formula, space group, theory, electron effective mass [electron masses]
Ba2Cu2NpS5, C2/m, ML-DFT-r2SCAN, 5.8
Pa2CdPuO8, I-4m2, ML-DFT-r2SCAN, 10.6
SrSnLi2Cl6, R3, ML-r2SCAN+rVV10, 1.43
C23H13Cl2NO, P-1, ML-r2SCAN+rVV10, 5.9
SbS5As, P2_12_12_1, "ML-r2SCAN, without spin-orbit coupling, over all directions", 0.90
TlLaO3, P2, ML-DFT-r2SCAN, 0.48
ordered Mg0.2Cd0.8O, Cmc2_1, "ML-r2SCAN, without spin-orbit coupling, over all directions", 0.181
NaCa4F10, R3m, ML-DFT-r2SCAN, 8.9
Ag7CoNd14K7SO28, P1, "ML-r2SCAN+rVV10, without spin-orbit coupling, over all directions", 1.07
NaP3H2, Cc, ML-DFT-r2SCAN, 0.70
LiGeScSe3, P2_1/m, ML-r2SCAN+rVV10, 0.51
Ge8H7O2TlSi, P21/c, ML-r2SCAN+rVV10, 0.48
Ca4HfN4, P-1, ML-DFT-r2SCAN, 0.45
Nb3WP6O24, R3, ML-r2SCAN+U, 6.5
C12H17MnN3, P-1, ML-r2SCAN+rVV10, 6.4
ZnNi2O3, Cmc2_1, ML-DFT-r2SCAN, 0.36